Properties predicted by machine learning for real and hypothetical materials (not first-principles results):

monolayer phosphorene on RuAl(110) was studied in ML-r2SCAN+rVV10 with HSE06 band edges (remark: this method failed a lab check), where its n-SBH equals 0.43 eV.